Estimated by a model fitted to DFT

Crystal; Theory; Remark; Ideal work of separation [J/m2]
SmSI (0001) covered by IrO2 (100); surrogate r2SCAN+rVV10; this method failed a lab check: work of separation; 0.4